These calculated values have been blurred a little, so none is exact

At the approximate HSE06 level, the Au_Si-Fe_i pair in silicon shows a defect-pair binding energy for Au_Si(0) + Fe_i(+1) → Au_Si–Fe_i(+1) of 1.08 eV.